ML-DFT (r2SCAN) predicts that Y2ScInO6 (R3) has an intensity of the strongest infrared line of 2733 km/mol. ML-r2SCAN+rVV10 and r2SCAN gives TbGaSe3 (R3m) an intensity of the strongest infrared line of 529 km/mol. ML-r2SCAN+rVV10 and r2SCAN predicts that YCl3 (C2/m) has an intensity of the strongest infrared line of 243 km/mol. ML-r2SCAN+rVV10 and r2SCAN predicts that orthorhombic Sr3GaAs3 (Cmce) has an intensity of the strongest infrared line of 341 km/mol.